NbSn2/AlN(000-1) contact by ML-r2SCAN meta-GGA → interfacial energy σ 2.1 J m⁻²
glassy tantalum zinc scandium oxide (Zn/(Ta+Zn+Sc) = 0.1, Sc/(Ta+Zn+Sc) = 0.08) by ML-r2SCAN with HSE06's shift (remark: a learned potential made the glass; this method failed a lab check) → predicted Tauc gap energy E_T 4.7 eV
orthorhombic PbSc2S4 [Cmcm] by ML-r2SCAN meta-GGA → high-frequency dielectric constant ε_∞ (r2SCAN) 8
rhombohedral Al2O3(01-12)/tetragonal Sm2O2Te(103) heterointerface by ML-r2SCAN+rVV10 with HSE06 band edges (remark: 4f levels left out) → VBO (Al2O3 relative to Sm2O2Te) -3.4 eV
monoclinic Ti2Rh2BiSb [Pm], temperature: 300 by ML-r2SCAN meta-GGA → κ_L (avg., isotopically pure, 300 K, r2SCAN-BTE) 11 W/(m·K)
Cd(0001)/monolayer BiOCl by ML-r2SCAN+rVV10 → unrelaxed W_sep 0.3 J m⁻²
orthorhombic Y5Zn2Te2 [Cmcm] by ML-r2SCAN+rVV10 → predicted E_gap 0.0 eV
glassy Ge–Si–S (6 at.% Ge, 23 at.% Si and 71 at.% S) by ML-r2SCAN+D3 (remark: a learned potential made the glass) → formation energy -0.5 eV per atom
rhombohedral Ga5Si42Ge28As5 (01-18) surface [R-3m] by ML-r2SCAN meta-GGA → surface formation energy 1.3 J m⁻²
tetragonal Ru3AuAl4 [P4/mmm] by ML-r2SCAN meta-GGA → predicted E_gap 0.0 eV
tetragonal Cs4Zr2Nb6Fe12As15 [P4/mmm] by ML-r2SCAN meta-GGA → bulk modulus B 55 GPa
glassy bismuth lead oxide (Pb/(Bi+Pb) = 0.19) by ML-r2SCAN+rVV10 (remark: a learned potential made the glass) → modulus of elasticity 34 GPa
a-HfO2 covered by Au3Mo by ML-r2SCAN meta-GGA (remark: a learned potential made the glass; this method failed a lab check) → effective metal work function 4.6 eV
a-GeO2 on an InAs substrate by ML-r2SCAN with hybrid band edges (remark: a learned potential made the glass; this method failed a lab check) → electron barrier height 2.3 eV
La2Al4O9 [P-421m] by ML-HSE06 hybrid DFT → high-frequency relative permittivity 3.1
rhombohedral Ga2O3(01-12)/SnSe(100) (Pnma) heterointerface by ML-r2SCAN+rVV10 with HSE06 band edges → VBO (Ga2O3 relative to SnSe) -3.2 eV
orthorhombic ScAlN2(010) [wurtzite (10-10)]/cubic LiAlSi(110) heterointerface by ML-r2SCAN+rVV10 with HSE06 band edges → VBO (ScAlN2 relative to LiAlSi) -2.4 eV
orthorhombic TlFe(SO4)2 (130) surface [Cmm2], from the bulk band edges by ML-r2SCAN+U → ionization energy 7.9 eV
glassy SiLaPbOx (Si:La:Pb = 43:36:21) by ML-r2SCAN meta-GGA (remark: a learned potential made the glass) → ε_s 15
trigonal Mg4NiPdIn2 [P-3] by ML-r2SCAN meta-GGA → formation energy -0.3 eV per atom
Fm-3m NaCl(110) on Fm-3m BaTe(100) by ML-r2SCAN+rVV10 (remark: this method failed a lab check) → work of separation 0.4 J m⁻²
glassy Hf-La-O-N (cation ratio Hf:La = 74:26, N/(N+O) = 0.32) by ML-r2SCAN+rVV10 (remark: a learned potential made the glass) → mass per unit volume 8.8 g cm⁻³
monoclinic CuGa7Al7BiAs16 [C2] by ML-HSE06 hybrid DFT → predicted E_gap 0.0 eV
Hf4InSnC2 [P-6m2] by ML-r2SCAN meta-GGA → G 101 GPa
LuSbO4 [P-4] by ML-r2SCAN meta-GGA → ε_s 16
glassy NbHfOx (Nb:Hf = 73:27) by ML-r2SCAN with HSE06's shift (remark: a learned potential made the glass; this method failed a lab check) → predicted Tauc gap energy E_T 4.2 eV
tetragonal Bi2TeS2 [I41md] by ML-HSE06 hybrid DFT → high-frequency relative permittivity 15
monoclinic Ni(YF4)F (110) surface [C2/c] by ML-r2SCAN+U+rVV10 → ionization energy 8.2 eV
tetragonal MgCu9Si2 [P-4m2] by ML-r2SCAN, quasi-harmonic to first order → average linear CTE at 300 K (r2SCAN) 17 ×10⁻⁶ K⁻¹
interface of AlGaSb (Al fraction 0.9375) with GaSb grown on ZnTe(001) by ML-HSE06 + spin-orbit coupling (remark: this method failed a lab check) → CBO (GaSb relative to Al0.9375Ga0.0625Sb) -0.3 eV
trigonal Nd2O3 (neodymia) [P-3m1] by ML-HSE06, on the structure from r2SCAN → ion-clamped dielectric constant from the HSE06 hybrid functional 4.1
orthorhombic Sc2InSn2PdW3 [Pnma] by ML-r2SCAN meta-GGA → bulk modulus B 138 GPa